According to ML-DFT (r2SCAN), Hf3Mn5Cr6Fe2Se22 [R3] has a mh of 1.95 m_0.
According to ML-r2SCAN with HSE06 band edges, Pt2Ge in contact with AlN(000-1) (remark: this method failed a lab check) has an n-type Schottky barrier height of 3.06 eV.